A fitted model's guesses for real and hypothetical materials (not calculations)

[ML-r²SCAN+rVV10 with HSE06 band edges] B2 YAg(110)/tetragonal BaTiO₃(100) contact (remark: this method failed a lab check): Schottky barrier Φ_n = 0.10 eV
[ML-r²SCAN+rVV10] amorphous Si₀.₇₁Al₀.₂₉OxNy (N/(N+O) = 0.21) (remark: a learned potential made the glass): formation energy per atom = -2.55 eV/atom
[ML-r2SCAN] tetragonal Ba₁₈Y₁₈SiAu₁₇C₁₈ [#140]: rigidity modulus = 24.8 GPa
[ML-r2SCAN] monoclinic Sc₅GeO₅ [#12], neutral vacancy on the O sublattice, O-rich: E_f = 6.45 eV
[ML-r²SCAN+rVV10 with HSE06 band edges] Fm-3m Co(100) on P21/c La2Si2O7(011) (remark: this method failed a lab check): Schottky barrier Φ_n = 3.47 eV
[ML-r²SCAN+rVV10] CuZnAl2GeAs3S2 [C222]: rigidity modulus = 39.2 GPa
[ML-r²SCAN+rVV10] rhombohedral ordered Mg₀.₂Zn₀.₈S(112̄0) slab [#160], from the bulk band edges: VBM depth below vacuum = 6.30 eV
[ML-r2SCAN] cubic LiCr₅Te₈ (lithium chromium telluride) [#216], (331) surface: vacuum work function = 4.99 eV
[ML-r2SCAN] triclinic Ca₁₂V₇TcO₃₂ (calcium vanadium technetium oxide) [#1]: estimated VBM–CBM gap = 1.13 eV
[ML-HSE06+SOC] GaSb/In₀.₈₇₅Al₀.₁₂₅As₀.₇₅Sb₀.₂₅ on AlSb(001) (remark: this method failed a lab check): hole barrier from GaSb into In₀.₈₇₅Al₀.₁₂₅As₀.₇₅Sb₀.₂₅ = 0.42 eV
[ML-r²SCAN+rVV10] P4/nmm TaMoN(001) on Fm-3m TbN(100) (remark: this method failed a lab check): work of interfacial separation = 1.30 J m-2
[ML-r²SCAN+rVV10 with HSE06 band edges] Pm-3m CoAl(111) on Fm-3m BaSe(100) (remark: this method failed a lab check): Schottky barrier Φ_n = 0.43 eV